| Formula | Space group | Method | Product of resistivity and electron mean free path along the least favourable axis [×10⁻¹⁶ Ω m²] |
|---|---|---|---|
| Y₃Ta₅Ga₄Ni₄Mo₄ | Immm, No. 71 | ML-r2SCAN meta-GGA | 41.2 |
| La6Zr3Zn3Ag4N4 | P4/mmm | ML-r2SCAN meta-GGA | 51 |
| La₂RhZn₃ | Fmmm, No. 69 | ML-r2SCAN meta-GGA | 19.4 |
| Sr3Rh7Ge2 | R-3m | ML-r2SCAN meta-GGA | 29.4 |
| Au₄SnMg₂As | I4/mmm, No. 139 | ML-r2SCAN+rVV10 | 16.3 |
| Mn₂SeGe₂ | P1, No. 1 | ML-r2SCAN meta-GGA | 78 |
| Hf₂MnIn | P4/mmm, No. 123 | ML-r2SCAN meta-GGA | 46.8 |
| ScMg₂Zn₃ | P6/mmm, No. 191 | ML-r2SCAN meta-GGA | 16.0 |
| YZrF₆ | P4/mmm, No. 123 | ML-r2SCAN meta-GGA | 184 |
| Al₈Re₈PdAu₇ | P6̄m2, No. 187 | ML-r2SCAN meta-GGA | 49.5 |
| OCuAg₁₀ | Pmmm, No. 47 | ML-r2SCAN meta-GGA | 19.9 |
| La₃Mg₃Ni₂Ag | P6̄2m, No. 189 | ML-r2SCAN meta-GGA | 28.1 |